Estimated by a model fitted to DFT

crystal & method & remark & ideal work of separation (W$_{sep}$) [J m⁻²] \\
\hline
film of tetragonal Ba4Sb2O(001) on cubic Cs2PtCl6(100) & ML-r2SCAN+rVV10 & - & 0.28 \\
Fd-3m YRh2(111) on Pm-3m Sc3InN(110) & ML-r2SCAN+rVV10 & - & 3.36 \\
cubic RuAl(111) grown on hexagonal Hf$_5$Al$_3$N(0001) & ML-r2SCAN+rVV10 & - & 5.36 \\
bct In(101) grown on hexagonal MoSe$_2$(0001) & ML-r2SCAN+rVV10 & this method failed a lab check: work of separation & 0.44 \\
orthorhombic CuSe$_2$(010) grown on cubic ZnS(100) & ML-r2SCAN+rVV10 & this method failed a lab check: work of separation & 0.49 \\
fcc Cu(111) grown on wurtzite-kesterite Ag$_2$ZnSiS$_4$(010) & ML-r2SCAN+rVV10 & this method failed a lab check: work of separation & 1.19 \\
orthorhombic NbB(001) grown on B1 KF(100) & ML-r2SCAN+rVV10 & this method failed a lab check: work of separation & 0.53 \\
cubic Laves phase MgCu$_2$(100) grown on cubic SrSe(100) & ML-r2SCAN+rVV10 & this method failed a lab check: work of separation & 0.8 \\
face-centered cubic Pd(111) grown on tetragonal CuAl$_2$(211) & ML-r2SCAN+rVV10 & - & 4.42 \\
cubic SrHg(100) grown on rhombohedral NaBiO$_3$(0001) & ML-r2SCAN+rVV10 & this method failed a lab check: work of separation & 3.86 \\
CuAu-type NbIr(100) grown on cubic BaSnO$_3$(100) & ML-r2SCAN+rVV10 & this method failed a lab check: work of separation & 3.05 \\
tetragonal BaTiO$_3$(110) grown on monoclinic MgWO$_4$(010) & ML-r2SCAN+rVV10 & - & 0.85 \\
cubic Ca(111) grown on trigonal Co$_2$AlSi$_2$(0001) & ML-r2SCAN+rVV10 & - & 2.99 \\
P63/mmc WB2(10-12) on Fm-3m NbN(100) & ML-r2SCAN+rVV10 & - & 3.19 \\
P63/mmc Ti2GaN(0001) on Pm-3m Sr3BiN(110) & ML-r2SCAN+rVV10 & this method failed a lab check: work of separation & 1.17 \\
face-centered cubic Pt(110) grown on tetragonal Ta$_3$B$_2$(110) & ML-r2SCAN+rVV10 & - & 5.79 \\